# Predictions of a model fitted to DFT for materials that may not exist (not simulated directly)

We ran ML-r2SCAN on InAlAs2(001) contacted by Sc3Si5 and found that its γ_int is 0.22 J/m².
When I41/a HfGeO4(001) on I-4 ZnIn2Se4(001), fit 2 is calculated with ML-r2SCAN+rVV10 with HSE06 band edges, the Ev(HfGeO4) - Ev(ZnIn2Se4) is -3.38 eV.
When monoclinic CdTaO4 (#13) is calculated with ML-r2SCAN, the elastic shear modulus is 42.4 GPa.
We ran ML-HSE06 with spin–orbit coupling on the In0.75Al0.25As–In0.75Al0.25Sb heterointerface, (001) orientation, at the in-plane lattice constant of InAs (remark: this method failed a lab check) and found that its Ec(In0.75Al0.25Sb) - Ec(In0.75Al0.25As) is 0.73 eV.
When triclinic Bi2ZrO5 (#1) is calculated with ML-r2SCAN+rVV10, the ΔHf is -2.24 eV per atom.
When a neutral N vacancy in Ga4InN5 (I-4m2) (N-rich) is calculated with ML-r2SCAN, the defect formation enthalpy ΔHf is 1.82 eV.
We ran ML-r2SCAN on tetragonal Ni7Zr2Sb (#139) and found that its plasma energy ħω_p is 2.90 eV.
We ran ML-r2SCAN on tetragonal TlY(PO4)2 (#119) and found that its CBM effective mass is 0.57 m₀.